Estimated by a model fitted to DFT

| Crystal | Method | Remark | Work of separation [J m-2] |
|---|---|---|---|
| tetragonal Cu2CdGeTe4(001) covered by hexagonal WC(10-10) | surrogate r2SCAN+rVV10 | this method failed a lab check: work of separation | 1.11 |
| rhombohedral PtCoO2(01-12) covered by TiSi2(021) [Cmcm] | surrogate r2SCAN+rVV10 | - | 2.49 |
| R-3m NaInS2(10-11) on P63mc CdBr2(0001) | surrogate r2SCAN+rVV10 | - | 0.21 |
| La(111) on La2SiO5(−101) (X1 oxyorthosilicate structure) | surrogate r2SCAN+rVV10 | this method failed a lab check: a work of adhesion's change between two substrates | 1.22 |
| orthorhombic AuSn4(010) covered by monoclinic TaAs2(20-1) | surrogate r2SCAN+rVV10 | - | 0.99 |
| Y(0001) bonded to TaN-terminated ε-TaN-structured TaN(11−21) | surrogate r2SCAN+rVV10 | this method has passed no lab check, and failed one on pairs that react | 3.25 |
| I41/a CaWO4(101) on Pbam Pb3O4(110) | surrogate r2SCAN+rVV10 | - | 0.8 |
| rhombohedral LaCuO2(01-12) covered by tetragonal TaMoN(001) | surrogate r2SCAN+rVV10 | this method failed a lab check: work of separation | 1.3 |
| Fm-3m NiO(100) on P4/nmm SrHBr(001) | surrogate r2SCAN+rVV10 | - | 0.44 |
| hexagonal Pt2Ge(11-21) covered by cubic PrB6(111) | surrogate r2SCAN+rVV10 | - | 2.24 |
| cubic AgBr(100) covered by hexagonal WN(10-12) | surrogate r2SCAN+rVV10 | this method failed a lab check: work of separation | 1.82 |
| Pb(111) bonded to B-terminated W2B(001) | surrogate r2SCAN+rVV10 | this method has passed no lab check, and failed one on pairs that react | 1.43 |
| tetragonal Ba4Sb2O(001) covered by tetragonal TiAl3(101) | surrogate r2SCAN+rVV10 | this method failed a lab check: work of separation | 1.21 |
| cubic LaMg2(111) covered by W(111) [Pm-3n] | surrogate r2SCAN+rVV10 | - | 3.43 |
| Fm-3m Al(100) on Cmcm BaPd(010) | surrogate r2SCAN+rVV10 | - | 1.29 |
| P42/mnm CoF2(100) on P31c Si3N4(10-10) | surrogate r2SCAN+rVV10 | - | 1.86 |